Estimates, from a fitted model

Columns: ML-estimated electron affinity [electronvolts]; ML-estimated bulk modulus K [GPa]; ML-estimated volume per atom [Å³]
Zn2LiCs6Br11 1.44, 12.1, 37.0